Machine-learning estimates, not calculations

| Formula | Method | Remark | W_sep [J m-2] |
|---|---|---|---|
| CaTi₂O₄(001) [Cmcm] covered by TaN(100) [Fm3̄m] | ML-estimated r2SCAN+rVV10 | - | 2.08 |
| Imm2 Cu2SnTe3(010) on P6222 CrSi2(10-10) | ML-estimated r2SCAN+rVV10 | this method failed a lab check: work of separation | 1.83 |